Estimates, from a fitted model

compound | ML-estimated E_g [eV]
K2ZnSn0.2Ge0.8S4, 3.17
Pd0.06Cu1.94V2O7, 2.11
O14H4.25Li12.75 (P-1), 3.71
Sr2.95Ba0.05CuPtO6, 1.70
PbAg4O3, 1.66
Bi0.26Sb1.74Se2.73S0.27, 1.05
Mn3Pr2Ta4Te16, 0.17
K2In3AgS6 (C2/c), 2.29